Estimated by a model fitted to DFT

| Compound | Functional | Remark | Result |
|---|---|---|---|
| P42/nmc HfO2(001) on R-3m Sb2Te2Se(0001) | surrogate r²SCAN+rVV10 | - | interface separation energy 0.33 J m-2 |
| P4/mmm PdHg(101) on Pmn21 Cu2MgSiS4(110) | surrogate r²SCAN+rVV10 | this method failed a lab check: work of separation | interface separation energy 0.69 J m-2 |
| P-6m2 LiPd(10-11) on Fm-3m Tl2PtCl6(110) | surrogate r²SCAN+rVV10 | this method failed a lab check: work of separation | interface separation energy 1.88 J m-2 |
| Al(001)/MgB-ended MgB2(10−14) | surrogate r²SCAN+rVV10 | this method has passed no lab check, and failed one on pairs that react | work of interfacial separation per unit area 1.97 J m-2 |
| Fm-3m YSb(100) on Cmcm VB(010) | surrogate r²SCAN+rVV10 | - | interface separation energy 3.25 J m-2 |
| W2C(101)/YH2(111) | surrogate r²SCAN+rVV10 | - | interface separation energy 2.84 J m-2 |
| P63/mmc Zr(0001) on I4/mcm Hf2Ge(101) | surrogate r²SCAN+rVV10 | - | interface separation energy 3.44 J m-2 |
| AuSn(10-10)/Y2Si2O7(010) | surrogate r²SCAN+rVV10 | this method failed a lab check: work of separation | interface separation energy 0.83 J m-2 |
| cubic CdS(110)/ZnIn2Te4(001) | surrogate r²SCAN+rVV10 | - | interface separation energy 0.48 J m-2 |
| ScS(100)/TiGe2(001) | surrogate r²SCAN+rVV10 | - | interface separation energy 1.47 J m-2 |
| Ta5Si3(211)/BiI3(0001) | surrogate r²SCAN+rVV10 | this method failed a lab check: work of separation | interface separation energy 0.84 J m-2 |
| YGe(010)/Sr2NI(0001) | surrogate r²SCAN+rVV10 | this method failed a lab check: work of separation | interface separation energy 0.43 J m-2 |
| Pt(001) on TiAl-ended Ti3AlC(001) (antiperovskite structure) | surrogate r²SCAN+rVV10 | this method has passed no lab check, and failed one on pairs that react | work of interfacial separation per unit area 5.28 J m-2 |
| Ti3Ge(101)/Ar(111) | surrogate r²SCAN+rVV10 | this method failed a lab check: work of separation | interface separation energy 0.17 J m-2 |
| Rh(111)/BaAu2O4(110) | surrogate r²SCAN+rVV10 | this method failed a lab check: work of separation | interface separation energy 1.84 J m-2 |
| YB12(110)/CaTi2O4(001) | surrogate r²SCAN+rVV10 | - | interface separation energy 2.48 J m-2 |
| TiIr3(100)/TiTe2(0001) | surrogate r²SCAN+rVV10 | - | interface separation energy 2.03 J m-2 |
| HgIn(01-12)/monoclinic MoO2(010) | surrogate r²SCAN+rVV10 | - | interface separation energy 0.89 J m-2 |
| Pt2Ge3(100)/V3Sn(111) | surrogate r²SCAN+rVV10 | - | interface separation energy 4.22 J m-2 |
| NbIr(100)/Cu2ZnSiTe4(001) | surrogate r²SCAN+rVV10 | this method failed a lab check: work of separation | interface separation energy 2.14 J m-2 |
| Pd3S(001)/ZrSiO4(100) | surrogate r²SCAN+rVV10 | this method failed a lab check: work of separation | interface separation energy 0.87 J m-2 |
| Nb3Ge(100)/CaMg2As2(0001) | surrogate r²SCAN+rVV10 | this method failed a lab check: work of separation | interface separation energy 1.84 J m-2 |
| LiPd(10-10)/Ni3Sn4(20-1) | surrogate r²SCAN+rVV10 | - | interface separation energy 2.73 J m-2 |
| P4/nmm HfSiS(001) on R-3m Bi2Te2S(0001) | surrogate r²SCAN+rVV10 | this method failed a lab check: work of separation | interface separation energy 0.34 J m-2 |